* Mg3PaN4 in P2/c: ML-DFT-r2SCAN G-modulus 72 GPa
* Cs₂Ba₃Cu₂Sb₂S₁₀ in No. 12: ML-r2SCAN+rVV10 hole effective mass 3.6 m₀
* Rh₂Ni₇ in No. 12, (100)-oriented surface: ML-DFT-r2SCAN γ_surf 2.37 J/m^2
* ZnTe (110) (F4̄3m)/CdSiAs₂ (101) (I4̄2d): ML-r2SCAN+rVV10 with HSE06 band edges VBO (ZnTe relative to CdSiAs₂) -0.12 eV